# Output of a DFT surrogate

Calculations on rhombohedral InSeSi (space group R-3m) (at 300 K) with ML-r2SCAN+rVV10 yield a phonon thermal diffusivity D_ph of 11.6 mm²/s.

With ML-r2SCAN meta-GGA, we obtain for SZr8N4 (space group I4/m) a luminous transmittance T_lum for a 10 nm thin film of 27.4 %.